Predictions of a model fitted to DFT for real and hypothetical materials.

BiO3Y in No. 62, N replacing O, defect formation energy minimized over growth conditions by ML-r²SCAN with HSE06 band edges (remark: further charges may be stable) -> formation energy at the VBM for charge state +2 2.60 eV
Cd2MgSe12Zn9 in No. 2, Se interstitial, defect formation energy minimized over growth conditions by ML-r²SCAN with HSE06 band edges (remark: further charges may be stable) -> formation energy at the VBM for charge state +2 1.46 eV